Estimates for ideal, clean interfaces

Cu2CdSnTe4 (101) [I-42m]/RbDyO2 (10-14) [R-3m]
functional: ML-predicted r2SCAN+rVV10
work of separation: 0.57 J m-2

Nb (100) [Im-3m]/PdGa (100) [P213]
functional: ML-predicted r2SCAN+rVV10
work of separation: 3.25 J m-2

Pd2B (110) [Pnnm]/Ta2GaC (0001) [P63/mmc]
functional: ML-predicted r2SCAN+rVV10
work of separation: 4.01 J m-2

WC (10-11) [P-6m2]/Rb2Se (111) [Fm-3m]
functional: ML-predicted r2SCAN+rVV10
remark: this method failed a lab check: work of separation
work of separation: 0.47 J m-2

Sn (110) [I41/amd]/YCuS2 (100) [Pnma]
functional: ML-predicted r2SCAN+rVV10
remark: this method failed a lab check: work of separation
work of separation: 0.59 J m-2

P63/mmc Ti(10-10) on Fm-3m SnTe(100)
functional: ML-predicted r2SCAN+rVV10
remark: this method failed a lab check: work of separation
work of separation: 2.49 J m-2

Ni2B (110) [I4/mcm]/TiSe2 (0001) [P-3m1]
functional: ML-predicted r2SCAN+rVV10
work of separation: 1.72 J m-2

Co2MnSi (110) [Fm-3m]/ZrB2 (0001) [P6/mmm]
functional: ML-predicted r2SCAN+rVV10
work of separation: 4.62 J m-2

MoSi2 (101) [I4/mmm]/Na (100) [Im-3m]
functional: ML-predicted r2SCAN+rVV10
work of separation: 1.52 J m-2

P4/nmm SrHCl(001) on R-3m Ba3Nb2O8(01-12)
functional: ML-predicted r2SCAN+rVV10
work of separation: 0.48 J m-2

ErNiSb (110) [F-43m]/CuInTe2 (110) [I-42d]
functional: ML-predicted r2SCAN+rVV10
work of separation: 1.58 J m-2

Nb5N6 (0001) [P63/mcm]/W2C (010) [Pbcn]
functional: ML-predicted r2SCAN+rVV10
work of separation: 2.74 J m-2